{"formula": "Ba2MgIrO6", "sg": "Fm-3m, #225", "xc": "ML-r²SCAN+U", "formation enthalpy [eV atom⁻¹]": -2.4}
{"formula": "MnPdAu2", "sg": "P4/mmm, #123", "case": "Au/Pd site exchange, charge: 0", "xc": "ML-r2SCAN", "energy required to interchange two atoms on nearby lattice sites [eV]": 0.2}
{"formula": "VTa3(PO4)6", "sg": "R3, #146", "xc": "ML-r2SCAN", "formation enthalpy [eV atom⁻¹]": -2.7}
{"formula": "Sr6CaHf(BO3)6", "sg": "R-3, #148", "case": "Na substitutional on Sr, in the growth environment that most promotes this defect", "xc": "ML-r²SCAN with HSE06 band edges", "remark": "further charges may be stable", "formation energy with the Fermi level at midgap [eV]": -0.3}
{"formula": "GeNbO", "sg": "C2, #5", "case": "(11-2) facet", "xc": "ML-RPBE", "ΔE_N (RPBE) [eV]": -0.6}
{"formula": "MgZnSe2", "sg": "Pmc21", "xc": "ML-r²SCAN+rVV10", "remark": "without LO-TO splitting", "highest phonon wavenumber at q = 0 (without LO–TO splitting) [1/cm]": 304}
{"formula": "Cd2Hg2Ge3Pt3Se13", "sg": "I-4", "xc": "ML-r²SCAN+rVV10", "effective mass of electrons [m0]": 0.22}
{"formula": "melilite-type Ba2CoGe2O7", "case": "(001) facet", "xc": "ML-r2SCAN", "ionisation energy [eV]": 2.0}
{"formula": "MgRhIn2", "sg": "Fm-3m, #225", "case": "(110) facet", "xc": "ML-PBEsol", "work function Φ [eV]": 4.1}
{"formula": "Ag2BaS2(0001)/rhombohedral BaTiO3(11-20) stack", "xc": "ML-r²SCAN+rVV10 with HSE06 band edges", "barrier height for holes going from Ag2BaS2 to BaTiO3 [eV]": 1.9}
{"formula": "CdGa2Se4", "sg": "I-4, #82", "case": "(100) facet, from the bulk band edges", "xc": "ML-HSE06", "ionisation energy [eV]": 7.1}
{"formula": "Pd5NiCu6", "sg": "C2/m, #12", "xc": "ML-r2SCAN", "formation enthalpy [eV atom⁻¹]": -0.1}